| formula | space group | case | functional | diffusion barrier [eV] |
|---|---|---|---|---|
| CsNi2S3 | P-3m1, no. 164 | V_Cs migration, ion charge: 2, path: the easiest | ML-r2SCAN+rVV10 on a learned potential's paths | 0.67 |
| magnesium dititanate | Cmcm, no. 63 | V_Mg migration, ion charge: 2, path: the easiest | ML-r2SCAN on a learned potential's paths | 1.10 |
| LuCo(BO3)2 | R-3, no. 148 | interstitial B diffusion, ion charge: 2, path: the easiest | ML-r2SCAN+U on a learned potential's paths | 1.48 |
| La3ScO6 | Ia-3, no. 206 | V_O migration, ion charge: -2, path: the easiest | ML-HSE06 on a learned potential's paths | 0.67 |
| Gd2V12P7 | P-6, no. 174 | Vac_P migration, path: the easiest | ML-r2SCAN on a learned potential's paths | 1.90 |
| BaCuScS3 | Cmcm, no. 63 | interstitial Cu diffusion, ion charge: 1, path: the easiest | ML-HSE06 on a learned potential's paths | 0.51 |
| Y2Ge2O7 | C2/m | Y migration by the vacancy mechanism, charge: 3, path: the easiest | ML-r2SCAN on a learned potential's paths | 1.56 |
| barium metatantalate | C2221, no. 20 | V_Ba migration, ion charge: 2, path: the easiest | ML-r2SCAN on a learned potential's paths | 2.21 |
| barium metaplumbate | Pm-3m, no. 221 | V_Ba migration, ion charge: 2, path: the easiest | ML-r2SCAN on a learned potential's paths | 3.31 |
| Ta4Ni3Si2 | P-62m, no. 189 | V_Ta migration, path: the easiest | ML-r2SCAN on a learned potential's paths | 2.23 |
| CoTi2WN5 | P1 | Co migration by the vacancy mechanism, charge: 3, path: the easiest | ML-r2SCAN on a learned potential's paths | 1.70 |
| RhOCl | P21/c, no. 14 | V_O migration, ion charge: -2, path: the easiest | ML-HSE06 on a learned potential's paths | 1.66 |
| In11SbP9 | F-43m, no. 216 | interstitial In diffusion, path: the easiest | ML-r2SCAN+rVV10 on a learned potential's paths | 0.53 |
| Ca3Pd3Ge | Cmcm, no. 63 | V_Ca migration, path: the easiest | ML-r2SCAN on a learned potential's paths | 0.54 |
| PTi3Co4 | Pm-3m | Co migration by the vacancy mechanism, path: the easiest | ML-r2SCAN on a learned potential's paths | 1.82 |
| CuMn6O13 | P-1, no. 2 | V_Cu migration, ion charge: 3, path: the easiest | ML-HSE06 on a learned potential's paths | 1.58 |
| V3In8AsO20 | P-1, no. 2 | Vac_O migration, ion charge: -2, path: the easiest | ML-r2SCAN on a learned potential's paths | 0.89 |
| LiLu2AgO4 | P2/m, no. 10 | V_O migration, ion charge: -2, path: the easiest | ML-r2SCAN on a learned potential's paths | 0.98 |
| La2MnSbO7 | Imma, no. 74 | V_Mn migration, ion charge: 1, path: the easiest | ML-r2SCAN on a learned potential's paths | 1.98 |
| Pd2HfO6 | Pc, no. 7 | V_Pd migration, ion charge: 3, path: the easiest | ML-r2SCAN+U on a learned potential's paths | 2.57 |
| nickel molybdate | P2/c, no. 13 | V_Ni migration, ion charge: 2, path: the easiest | ML-r2SCAN+U on a learned potential's paths | 1.88 |
| BaSrCrRuO6 | F-43m, no. 216 | V_O migration, ion charge: -2, path: the easiest | ML-r2SCAN on a learned potential's paths | 1.20 |
| TeSe | Fm-3m, no. 225 | interstitial Se diffusion, path: the easiest | ML-HSE06 on a learned potential's paths | 0.22 |
| Ag2CdMoS4 | Pmn21 | Ag migration by the interstitial mechanism, charge: 1, path: the easiest | ML-HSE06 on a learned potential's paths | 0.14 |
| Ti4PtC2 | Cmcm | Ti migration by the vacancy mechanism, path: the easiest | ML-r2SCAN on a learned potential's paths | 2.20 |
| Y6Th4Zr9C7N12 | P3m1, no. 156 | V_N migration, path: the easiest | ML-r2SCAN on a learned potential's paths | 3.24 |
| KSnPS4 | P21/c | S migration by the vacancy mechanism, charge: -2, path: the easiest | ML-HSE06 on a learned potential's paths | 0.53 |
| Ba3SrCaMg3S2O6 | P4/mmm, no. 123 | interstitial O diffusion, path: the easiest | ML-r2SCAN on a learned potential's paths | 0.79 |
| SnYCuTe2S | Cmcm, no. 63 | V_Cu migration, ion charge: 1, path: the easiest | ML-HSE06 on a learned potential's paths | 0.56 |
| CuBSe2 | I-42d, no. 122 | V_Cu migration, ion charge: 1, path: the easiest | ML-HSE06 on a learned potential's paths | 0.62 |
| BiGaIr2S6 | P21/m, no. 11 | V_Bi migration, ion charge: 1, path: the easiest | ML-HSE06 on a learned potential's paths | 1.88 |
| beryllium diphosphide | P21/c, no. 14 | V_Be migration, ion charge: 2, path: the easiest | ML-r2SCAN on a learned potential's paths | 2.27 |